Machine-learning estimates, not calculations

[estimated r2SCAN+rVV10] cubic PtP₂(100) on a tetragonal BaZrN₂(001) substrate: work of separation (WoS) = 1.08 J/m²
[estimated r2SCAN+rVV10] hexagonal Pt₂Ge(101̄0) on an orthorhombic NbB(010) substrate: work of separation (WoS) = 4.66 J/m²